Estimated by a model fitted to DFT

Crystal  Space group  System  Theory  Remark  Result
ZrSiO4  I41/amd  vacancy-mediated C diffusion, zircon-type, on O's site, paired with a vacancy of O, charge -2  surrogate r2SCAN  -  migration barrier 3.88 eV
Ge  -  Ga(i) in the 0 charge state, diamond-cubic  ML-estimated r2SCAN  -  migration barrier 0.91 eV
C  Fd-3m  Sb_C substitutional defect and Mg substituting for C side by side  estimated HSE06  -  defect-pair binding energy for Mg_C(-1) + Sb_C(+1) → Mg_C–Sb_C(0) 3.25 eV
zinc-blende GaAs  F-43m  Ti substituting for Ga with the Li interstitial as its nearest neighbour  ML-estimated HSE06  -  binding energy (positive if they attract) (Ti_Ga(+1) + Li_i(+1) → Ti_Ga–Li_i(+2)) -0.29 eV
monoclinic Ga2O3  -  O vacancy and interstitial N on neighbouring sites  ML-HSE06  -  charge-conserving binding energy for v_O(0) + N_i(-1) → v_O–N_i(-1) 1.18 eV
cuprite Cu2O  -  O_Cu substitutional defect as a nearest neighbour of B at a site normally held by Cu  ML-HSE06  shallow levels aren't counted  +1/0 level, VBM-referenced 1.29 eV
ZnSe  F-43m  W hopping via vacancies, zinc-blende, on Zn's site, paired with a vacancy of Zn, charge +2  ML-predicted r2SCAN  -  migration barrier 1.98 eV
BAs  -  interstitial C atoms [+2], zinc-blende  surrogate r2SCAN  -  migration barrier 1.17 eV
bixbyite Y2O3  -  interstitial Cl atom directly beside Ga at a site normally held by Y  ML-predicted HSE06  shallow levels aren't counted  energy of the +1/0 transition above the valence band top 2.11 eV
InGaAs2  -  Fe interstitial in the +3 charge state, ordered zinc-blende  ML-r2SCAN  -  kinetic barrier to long-range diffusion 0.8 eV
diamond cubic Si  -  Cl on Si's site next to interstitial O  ML-estimated HSE06  shallow levels aren't counted  location of ε(+2/+1) above the valence band edge 0.41 eV
bulk 2H-WSe2  -  1NN complex of Sc occupying one W site with Ta on the W sublattice  ML-predicted HSE06  -  binding energy associated with Sc_W(-2) + Ta_W(-1) → Sc_W–Ta_W(-3) -0.93 eV